Surrogate-model predictions

At the surrogate HSE06 level, one Pd atom in place of a host Ge atom and the F_i defect side by side in diamond-cubic Ge shows a binding energy for Pd_Ge(0) + F_i(+1) → Pd_Ge–F_i(+1) of 0.55 eV.
At the ML-HSE06 level, a nearest-neighbor pair of a H_i interstitial and C at a Zn site in wurtzite ZnO (P63mc) shows a binding energy, neutral complex from neutral partners of 1.8 eV.
At the ML-predicted HSE06 level, a calcium atom occupying a scandium site paired with a hydrogen atom at an interstitial site in bixbyite Sc2O3 shows a binding energy (positive if they attract) (Ca_Sc(-1) + H_i(+1) → Ca_Sc–H_i(0)) of 0.44 eV.
At the surrogate HSE06 level, Hf substituting for Al next to substitutional Sr on the Al sublattice in wurtzite AlN shows a binding energy for all-neutral constituents of 4.39 eV.
According to ML-predicted HSE06, a nearest-neighbor pair of the Ga vacancy and a Cd atom occupying a Ga site in zinc-blende GaSb (F-43m) has an energy lowering upon pairing, Cd_Ga(-1) + v_Ga(-1) + h⁺ → Cd_Ga–v_Ga(-1) of 0.27 eV.
At the estimated HSE06 level, a complex of a Nb_Al substitution and a vacancy on the As site in zinc-blende AlAs shows a binding energy (positive if they attract) (between neutral defects) of 1.51 eV.
At the ML-HSE06 level, the first-neighbour pair formed by substitutional Be on the Ca site and a single Ta atom replacing Ca in fluorite CaF2 shows a binding energy of the pair in charge state +1 of 0.63 eV.
According to surrogate HSE06, the S_As-Ni_i complex in zinc-blende GaAs has a fixed-charge binding energy for S_As(+1) + Ni_i(0) → S_As–Ni_i(+1) of 0.09 eV.